Calculated results with some random noise added

A defect pair of nitrogen-site oxygen and silicon-site magnesium in β-silicon nitride was studied in approximate DFT-HSE06, where its binding energy (positive if they attract) (Mg_Si(0) + O_N(+1) → Mg_Si–O_N(+1)) equals 1.03 eV.

Within approximate DFT-HSE06, a defect pair of nickel at an interstitial site and germanium at a substitutional site in silicon-I (remark: Ge_Si–Ni_i(+1) is lower with its parts further apart) is found to have a binding energy (positive if they attract) (Fermi level at the valence band's top) of -0.11 eV.

Within approximate DFT-HSE06, a defect pair of oxygen-site fluorine and hafnium-site aluminum in monoclinic hafnia in P2₁/c, monoclinic (remark: the host may rearrange around Al_Hf–F_O(+2); the host may rearrange around Al_Hf(+1)) is found to have a binding energy (positive if they attract) (Al_Hf(+1) + F_O(+1) → Al_Hf–F_O(+2)) of 0.2 eV.

Within approximate DFT-HSE06, S on As's site next to a vacancy of In in CuAu-I ordered InGaAs2 in P-4m2 (an ordered alloy) (remark: v_In can rearrange into a lower defect) is found to have a binding energy (positive if they attract) (Fermi level at the valence band's top) of 0.73 eV.

A defect pair of silicon at a substitutional site and sulfur at a substitutional site in cubic diamond (carbon) was studied in approximate DFT-HSE06, where its binding energy (positive if they attract) (Fermi level at mid-gap) equals -0.56 eV.

A defect pair of oxygen at an interstitial site and carbon-site chlorine in 4H-silicon carbide was studied in approximate DFT-HSE06, where its binding energy (positive if they attract) (Cl_C(+1) + O_i(-2) → Cl_C–O_i(-1)) equals 2.42 eV.

Within approximate DFT-HSE06, a defect pair of magnesium-site gallium and magnesium-site boron in periclase (magnesia) is found to have a binding energy (positive if they attract) (B_Mg(+1) + Ga_Mg(-1) → B_Mg–Ga_Mg(0)) of 1.01 eV.

A defect pair of aluminum-site zirconium and aluminum-site magnesium in corundum (aluminum oxide) was studied in approximate DFT-HSE06, where its binding energy (positive if they attract) (between neutral defects) equals 6.11 eV.

Within approximate DFT-HSE06, a defect pair of an oxygen vacancy defect and oxygen-site nitrogen in A-lanthana (remark: a level of N_O–v_O may be missing) is found to have a binding energy (positive if they attract) (N_O(-1) + v_O(-2) → N_O–v_O(-3)) of -0.08 eV.

Al on Si's site next to Ge on Si's site in α-quartz SiO2 in P3221 was studied in approximate DFT-HSE06, where its binding energy (positive if they attract) (Al_Si(+1) + Ge_Si(0) → Al_Si–Ge_Si(+1)) equals 0.01 eV.

A defect pair of zirconium-site strontium and oxygen-site nitrogen in monoclinic zirconium dioxide was studied in approximate DFT-HSE06 (remark: N_O–Sr_Zr(0) has rearranged away from the named sites; the host may rearrange around N_O–Sr_Zr(0)), where its binding energy (positive if they attract) (N_O(+2) + Sr_Zr(-2) → N_O–Sr_Zr(0)) equals 1.18 eV.

Within approximate DFT-HSE06, F on O's site next to a vacancy of Y in cubic Y2O3 in Ia-3 is found to have a binding energy (positive if they attract) (between neutral defects) of 4.1 eV.

Be on Ga's site next to Zr on Ga's site in β-Ga2O3 in C2/m was studied in approximate DFT-HSE06, where its binding energy (positive if they attract) (between neutral defects) equals 3.37 eV.

Within approximate DFT-HSE06, a defect pair of tin-site zinc and tin-site zinc in rutile stannic oxide in P4₂/mnm, tetragonal (remark: the host may rearrange around Zn_Sn–Zn_Sn(0)) is found to have a binding energy (positive if they attract) (Zn_Sn(0) + Zn_Sn(0) → Zn_Sn–Zn_Sn(0)) of 2.23 eV.

A defect pair of a zinc vacancy defect and gallium-site aluminum in monoclinic IGZO in P2/m, monoclinic (chemically ordered alloy) was studied in approximate DFT-HSE06 (remark: the host may rearrange around Al_Ga–v_Zn(+1); a lower state of Al_Ga–v_Zn(+1) may be missing; Al_Ga–v_Zn can rearrange into a lower defect; the host may rearrange around v_Zn(+1); a lower state of v_Zn(+1) may be missing), where its binding energy (positive if they attract) (Fermi level at the valence band's top) equals 0.02 eV.

Within approximate DFT-HSE06, P on Ge's site next to a vacancy of Si in zinc-blende SiGe in F-43m (an ordered alloy) is found to have a binding energy (positive if they attract) (P_Ge(+1) + v_Si(-3) → P_Ge–v_Si(-2)) of 1.68 eV.

Within approximate DFT-HSE06, a defect pair of aluminum-site lithium and aluminum-site beryllium in wurtzite aluminum nitride is found to have a binding energy (positive if they attract) (between neutral defects) of -0.1 eV.

Within approximate DFT-HSE06, a defect pair of indium-site zinc and oxygen-site nitrogen in bixbyite indium(III) oxide is found to have a binding energy (positive if they attract) (N_O(0) + Zn_In(-1) → N_O–Zn_In(-1)) of 0.4 eV.

Within approximate DFT-HSE06, N on O's site next to S on O's site in wurtzite ZnO in P63mc (remark: N_O–S_O can rearrange into a lower defect) is found to have a binding energy (positive if they attract) (N_O(-1) + S_O(0) → N_O–S_O(-1)) of 0.03 eV.

A defect pair of a gallium vacancy defect and nitrogen-site fluorine in wurtzite gallium(III) nitride was studied in approximate DFT-HSE06, where its binding energy (positive if they attract) (F_N(+2) + v_Ga(0) → F_N–v_Ga(+2)) equals 2.04 eV.

Within approximate DFT-HSE06, a defect pair of an oxygen antisite on the nitrogen site and an oxygen antisite on the nitrogen site in orthorhombic disilicon dinitride oxide in Cmc2₁, orthorhombic (remark: the host may rearrange around O_N–O_N(0)) is found to have a binding energy (positive if they attract) (Fermi level at mid-gap) of -0.34 eV.

Within approximate DFT-HSE06, a defect pair of phosphorus-site nitrogen and indium-site magnesium in zinc-blende indium(III) phosphide in F4̄3m, cubic is found to have a binding energy (positive if they attract) (between neutral defects) of 0.4 eV.

A defect pair of hydrogen at an interstitial site and scandium-site silicon in cubic scandia in Ia3̄, cubic was studied in approximate DFT-HSE06, where its binding energy (positive if they attract) (Si_Sc(+1) + H_i(+1) → Si_Sc–H_i(+2)) equals 0.43 eV.

A defect pair of oxygen-site nitrogen and germanium-site aluminum in α-quartz germania was studied in approximate DFT-HSE06, where its binding energy (positive if they attract) (Al_Ge(0) + N_O(0) → Al_Ge–N_O(0)) equals 1.14 eV.